a (010)-oriented Be₂HgSe₃ surface in Cc was studied in an ML model of the study of adsorption in HSE06 (starting from r2SCAN's structures), where its ΔE_H* (HSE06) equals 1.27 eV. Within ML-r²SCAN, a (001)-oriented Ru₅Mg surface in Cmcm is found to have a r2SCAN-calculated adsorption energy E_ads for CO of -1.39 eV. a (001)-oriented V₂₄AlBi₇O₇₂ surface in C2 was studied in ML-r²SCAN, where its r2SCAN-calculated adsorption energy E_ads for H₂O equals -0.94 eV. Within an ML model of the study of adsorption in HSE06 (starting from r2SCAN's structures), a (111)-oriented Zr₂PrSi₂C surface in P4/mmm is found to have a ΔE_H* (HSE06) of -1.00 eV. Within ML-RPBE, the (101̄1) surface of lanthanum digermanide (LaGe₂) in P6/mmm is found to have a RPBE adsorption energy of CH₃ of 0.87 eV. a (101̄0)-oriented Nb₄V₉B surface in P6₃/mmc was studied in an ML model of the study of adsorption in HSE06+D4 (starting from r2SCAN's structures), where its adsorption energy ΔE_H calculated with HSE06+D4 equals -1.39 eV. Within ML-RPBE, a (010)-oriented AlGe₄C₄N surface in Pmn2₁ is found to have a RPBE adsorption energy of CO of -0.86 eV. a (001)-oriented PdCaGe surface in C2/m was studied in an ML model of the study of adsorption in HSE06+D4 (starting from r2SCAN's structures), where its adsorption energy ΔE_S calculated with HSE06+D4 equals -2.01 eV. Within an ML model of the study of adsorption in HSE06+D4 (starting from r2SCAN's structures), a (109)-oriented Al₈Mn₄Tb surface in I4/mmm is found to have a CO adsorption energy (HSE06+D4) of -1.80 eV. Within ML-RPBE, a (1110)-oriented Pt₅MgCa surface in I4̄m2 is found to have a ΔE_O (RPBE) of 0.36 eV. Within ML-RPBE, a (103)-oriented Li₃O₃Be₂ surface in P4mm is found to have a ΔE_S (RPBE) of -1.67 eV. The (110) surface of aluminum arsenide (AlAs) in F4̄3m was studied in ML-RPBE, where its ΔE_O (RPBE) equals 0.40 eV.